Approximate values from a learned model for known or invented materials:

Formula & Theory & Remark & Result \\
\hline
P-4m2 InGaP2(112) [zincblende (110)] on Fd-3m Si(111), fit 2 & ML-r²SCAN+rVV10 with HSE06 band edges & - & valence band step from Si to InGaP2 -0.36 eV \\
Ca3Pt on amorphous SiO2 & ML-r2SCAN & a learned potential made the glass & work per unit area to separate the interface without relaxation 2.49 J/m^2 \\